Estimated by a model fitted to DFT

| formula | theory | remark | result |
|---|---|---|---|
| I41md TaP(101) on P213 PdGa(111) | surrogate r²SCAN+rVV10 | - | work of interfacial separation 3.1 J/m2 |
| Zr(0001)/La-terminated X1 oxyorthosilicate-structured La2SiO5(010) stack | surrogate r²SCAN+rVV10 | this method failed a lab check: a work of adhesion's change between two substrates | work of separation (WoS) 1.9 J/m2 |